Surrogate-model predictions

surrogate HSE06 predicts that the Ag_Hf-Ag_Hf pair in HfO2 [Pca21] (remark: shallow levels aren't counted) has a E(+2/+1) − E_VBM of 0.4 eV.
ML-predicted HSE06 predicts that a nearest-neighbor pair of Re in place of one Zr atom and Mg in place of one Zr atom in monoclinic ZrO2 [P21/c] has a binding energy of the pair in charge state -1 of 0.56 eV.
ML-HSE06 gives the C_Ga-C_i pair in wurtzite GaN a reaction energy gain for C_Ga(+1) + C_i(-1) + e⁻ → C_Ga–C_i(-1) of 3.44 eV.
ML-predicted HSE06 predicts that a Re_C substitution paired with Sn in place of one Si atom in 4H-SiC (remark: shallow levels aren't counted) has a distance of the +3/+2 level below the conduction band of 2.14 eV.